# Machine-learning estimates for known or invented materials (not first-principles results)

ML-r²SCAN+rVV10 with HSE06 band edges run on Pnma SrSnO3 (010)/P-4m2 CdZnTe2 (100) [zincblende (110)], coincidence cell 2 finished: valence-band offset (SrSnO3 minus CdZnTe2) = -2.55 eV
ML-r²SCAN+rVV10 with HSE06 band edges run on F-43m TiNiSn (110)/F-43m ZnSe (110) finished: valence-band offset (TiNiSn minus ZnSe) = 1.37 eV
ML-r²SCAN+rVV10 with HSE06 band edges run on P-3m1 SnSe2(0001) on Ia-3 Dy2O3(110) (remark: 4f levels left out) finished: valence-band offset (SnSe2 minus Dy2O3) = 0.09 eV
ML-r²SCAN+rVV10 with HSE06 band edges run on F-43m InAs(110) on I4/mmm Ba4As2O(001), fit 2 finished: valence-band offset (InAs minus Ba4As2O) = -0.17 eV